Properties predicted by machine learning for materials that may not exist (not first-principles results).

ML-r²SCAN+rVV10 predicts that RbMnP (P4/nmm, No. 129) (at a temperature of 300 K) has an isotopically pure lattice thermal conductivity of 5.6 W/(m K).

ML-r²SCAN+rVV10 gives BiCu2SbS4 (P21/m, No. 11) a mean lattice thermal conductivity with one isotope of each element at 300 K by the Boltzmann equation in r2SCAN of 1.49 W/(m K).

ML-r²SCAN gives Li7GeCl5O3 (P-421c, No. 114) (temperature: 300) a mean lattice thermal conductivity with one isotope of each element at 300 K by the Boltzmann equation in r2SCAN of 2.41 W/(m K).

ML-r²SCAN predicts that SrAcAlTiO6 (P42/mmc, No. 131) (at a temperature of 300 K) has an isotopically pure lattice thermal conductivity of 7.1 W/(m K).

ML-r²SCAN+rVV10 gives BaPdSe2 (Cmcm, No. 63) a mean lattice thermal conductivity with one isotope of each element at 300 K by the Boltzmann equation in r2SCAN of 1.51 W/(m K).

ML-r²SCAN predicts that Mg2CdOS2 (Cmc21, No. 36) has a mean lattice thermal conductivity with one isotope of each element at 300 K by the Boltzmann equation in r2SCAN of 7.6 W/(m K).

ML-r²SCAN gives Sm2O3 (samarium sesquioxide) (P-3m1, No. 164) (at a temperature of 300 K) an isotopically pure lattice thermal conductivity of 5.9 W/(m K).

ML-r²SCAN gives MgCdSi2P4 (C2) a mean lattice thermal conductivity with one isotope of each element at 300 K by the Boltzmann equation in r2SCAN of 12.1 W/(m K).

ML-r²SCAN predicts that MgSnO3 (magnesium metastannate) (Pnma, No. 62) has a mean lattice thermal conductivity with one isotope of each element at 300 K by the Boltzmann equation in r2SCAN of 4.6 W/(m K).

ML-r²SCAN+rVV10 gives CsK9RbSnBi3Sb2 (Cm, No. 8) a mean lattice thermal conductivity with one isotope of each element at 300 K by the Boltzmann equation in r2SCAN of 0.38 W/(m K).

ML-r²SCAN gives Ba3WO6 (tribarium tungstate) (P1, No. 1) (at a temperature of 300 K) an isotopically pure lattice thermal conductivity of 1.13 W/(m K).

ML-r²SCAN predicts that CaMg3Al2Te7 (P1, No. 1) (at a temperature of 300 K) has an isotopically pure lattice thermal conductivity of 1.61 W/(m K).

ML-r²SCAN+rVV10 predicts that KNdS2 (R-3m, No. 166) (at a temperature of 300 K) has an isotopically pure lattice thermal conductivity of 4.6 W/(m K).

ML-r²SCAN predicts that YCrSe3 (Pnma) (at 300 K) has an isotopically pure lattice thermal conductivity of 2.12 W/(m K).

ML-r²SCAN+U gives BaCoNiSe2O10 (Cmc21, No. 36) (at a temperature of 300 K) an isotopically pure lattice thermal conductivity of 2.36 W/(m K).

ML-r²SCAN+rVV10 predicts that NaOH·H2O (Pbca) has a mean lattice thermal conductivity with one isotope of each element at 300 K by the Boltzmann equation in r2SCAN of 2.40 W/(m K).